Estimates for ideal, clean interfaces

At the estimated r²SCAN+rVV10 level, the Mg(0001)–ThO2(110) interface (remark: this method failed a lab check: a work of adhesion's change between two substrates) shows a work of separation W_sep of 0.8 J m⁻². At the estimated r²SCAN+rVV10 level, R-3c Ga2O3(10-11) with a R-3m BaSiF6(11-20) overlayer shows a work of separation W_sep of 0.5 J m⁻². At the estimated r²SCAN+rVV10 level, R3m Ga3PO7(11-20) with an Im-3m Na(110) overlayer (remark: this method failed a lab check: work of separation) shows a work of separation W_sep of 2.6 J m⁻². At the estimated r²SCAN+rVV10 level, P-6m2 GaSe(0001) with a Pm-3m TbZn(111) overlayer (remark: this method failed a lab check: work of separation) shows a work of separation W_sep of 1.8 J m⁻². According to estimated r²SCAN+rVV10, Fm-3m TaC(100) with an Im-3m W(110) overlayer has a work of separation W_sep of 3.9 J m⁻². According to estimated r²SCAN+rVV10, F-43m BeTe(110) on Fd-3m Si(100) has a work of separation W_sep of 1.3 J m⁻². According to estimated r²SCAN+rVV10, Fm-3m MnS(100) with a Pm-3n Nb3Sn(100) overlayer (remark: this method failed a lab check: work of separation) has a work of separation W_sep of 2 J m⁻². At the estimated r²SCAN+rVV10 level, Fd-3m Ge(111) with a Pnma PtSi(101) overlayer (remark: this method failed a lab check: work of separation) shows a work of separation W_sep of 2.1 J m⁻². At the estimated r²SCAN+rVV10 level, Pmmn Cu3Al(001) with a Fm-3m ScS(100) overlayer shows a work of separation W_sep of 1.5 J m⁻². At the estimated r²SCAN+rVV10 level, Fm-3m TbAs(100) on F-43m LiAlGe(110) (remark: this method failed a lab check: work of separation) shows a work of separation W_sep of 1.1 J m⁻². At the estimated r²SCAN+rVV10 level, Pnma Cr3C(011) on Pnma Ni2Ge(001) shows a work of separation W_sep of 5.2 J m⁻². According to estimated r²SCAN+rVV10, P63/mmc Tc(10-11) with a R-3m B13C2(0001) overlayer has a work of separation W_sep of 5.1 J m⁻². At the estimated r²SCAN+rVV10 level, Pm-3m LuPd(110) with a Fm-3m Pd(111) overlayer shows a work of separation W_sep of 4.3 J m⁻². At the estimated r²SCAN+rVV10 level, P6/mmm SrAg5(11-21) with a R-3m PtCoO2(0001) overlayer shows a work of separation W_sep of 3.6 J m⁻². At the estimated r²SCAN+rVV10 level, Fd-3m LaMg2(110) on Pnnm CaCl2(110) (remark: this method failed a lab check: work of separation) shows a work of separation W_sep of 0.6 J m⁻². At the estimated r²SCAN+rVV10 level, R-3c Cr2O3(01-12) with a Cmc21 Ca3Ti2O7(110) overlayer shows a work of separation W_sep of 1.9 J m⁻².